Approximate values from a learned model:

According to ML-r²SCAN, Mn₅AgP (P4/mmm, #123) has a mean acoustic wave velocity of 3.25 km/s. According to ML-r²SCAN, BaTiNiO₆ (P312, #149) has a mean acoustic wave velocity of 3.31 km/s. According to ML-r²SCAN, Ca₃Mg₅Sn₈Au₂₀ (P4/mmm, #123) has a mean acoustic wave velocity of 1.42 km/s. At the ML-r²SCAN level, Zn₂ScAlO₅ (P6₃/mmc, #194) shows a mean acoustic wave velocity of 4.26 km/s. At the ML-r²SCAN level, Bi₂Ge₂O₇ (R3̄m, #166) shows a mean acoustic wave velocity of 3.30 km/s. According to ML-r²SCAN, RbYbSiO4 (Pnma) has a mean acoustic wave velocity of 3.18 km/s. At the ML-r²SCAN level, Mg₃Cu₂Cd₂P₄ (P3̄m1, #164) shows a mean acoustic wave velocity of 2.99 km/s. According to ML-r²SCAN+rVV10, Ba3NbAs3Se (Pnma) has a mean acoustic wave velocity of 2.04 km/s.